Estimates for ideal, clean interfaces

Crystal & Method & Remark & Work of separation W_sep [J m⁻²] \\
\hline
AlB₂(10-12)/MgB₂(10-10) stack & ML-predicted r²SCAN+rVV10 & - & 3.4 \\
Ba₃As₁₄(011)/MgI₂(0001) stack & ML-predicted r²SCAN+rVV10 & - & 0.1 \\
BaZnOS(110)/CrGeTe₃(0001) stack & ML-predicted r²SCAN+rVV10 & - & 0.5 \\
Nb₂AlC(10-10)/BaS(100) stack & ML-predicted r²SCAN+rVV10 & this method failed a lab check: work of separation & 1 \\
W₅Si₃(101)/AlB2-type YSi₂(10-11) stack & ML-predicted r²SCAN+rVV10 & - & 2.9 \\
Pm-3m ScAl3(110) on Im-3m V(100) & ML-predicted r²SCAN+rVV10 & - & 3.9 \\
V₃Si(110)/tetragonal PbTiO₃(100) stack & ML-predicted r²SCAN+rVV10 & this method failed a lab check: work of separation & 3.3 \\
BP(110)/Y₂SiO₅(20-1) stack & ML-predicted r²SCAN+rVV10 & - & 1.5 \\
VB(111)/MgCu₂(111) stack & ML-predicted r²SCAN+rVV10 & - & 3.7 \\
MoC(10-10)/RuAl(111) stack & ML-predicted r²SCAN+rVV10 & - & 4.8 \\
P63/mcm Ti5Si3(0001) on P-3m1 SrMg2Sb2(0001) & ML-predicted r²SCAN+rVV10 & this method failed a lab check: work of separation & 1.7 \\
TiB₂(10-12)/AcOCl(001) stack & ML-predicted r²SCAN+rVV10 & this method failed a lab check: work of separation & 0.7 \\